AlGaAs (31.25% Al)/HgMgS (6.25% Hg) on a (001) MgS substrate by ML-HSE06 with spin–orbit coupling (remark: this method failed a lab check) -> valence-band edge of Al0.3125Ga0.6875As above that of Hg0.0625Mg0.9375S 2.10 eV
AlP/AlGaP (18.75% Al) on a (001) GaAs substrate by ML-HSE06 with spin–orbit coupling (remark: this method failed a lab check) -> conduction-band edge of Al0.1875Ga0.8125P above that of AlP 0.31 eV
YCrMoO6 in #14 by ML-r2SCAN+U and HSE06 -> electronic part of the relative permittivity (εel) 5.02
Gd5Mg3Ni6Au3 in P-31m by ML-r2SCAN meta-GGA -> incompressibility 86 GPa
RaSrZr2O6 in #123, neutral oxygen vacancy defect (Vac_O), O-rich by ML-r2SCAN meta-GGA -> E_form 6.77 eV
TiN(110)–monolayer α-In2Se3 (tetrahedral In down) interface by ML-r2SCAN+rVV10 -> unrelaxed work of adhesion 2.77 J/m²
Ag7Al in #187 by ML-r2SCAN+rVV10 -> incompressibility 115 GPa
antifluorite Mg2C, boron-on-carbon substitution (B_C) by ML-r2SCAN with HSE06 band edges (remark: further charges may be stable) -> acceptor ionization energy (0/1-) 0.65 eV
SmRh(100) [Pm-3m]/TiO2(110) [P42/mnm] stack by ML-r2SCAN+rVV10 (remark: this method failed a lab check) -> W_sep 2.47 J/m²
Ba0.5Pb0.5HfO3/NaSbO3 on a (001) Ba0.5Ca0.5TiO3 substrate by an ML model of a dielectric-dependent hybrid with spin–orbit coupling (remark: this method failed a lab check) -> valence-band edge of Ba0.5Pb0.5HfO3 above that of NaSbO3 1.38 eV
Mn3Ga21Sn40 in P63/mmc, (10-10) surface by ML-RPBE -> DFT-RPBE adsorption energy E_ads of Cl -0.79 eV
LiAlSe2 in P-4m2, (001) surface by ML-r2SCAN+rVV10 -> E_vac − E_VBM 4.34 eV